{"formula": "Mg₂IrGe₂", "sg": "C2/m", "xc": "ML-DFT-r2SCAN", "states at the Fermi level [per eV per atom]": 0.292}
{"formula": "C₂₈H₂₈LiN₂O₈", "sg": "P1̄", "xc": "ML-r2SCAN+rVV10 shifted to the HSE06 gap", "Abbe number": 14.6}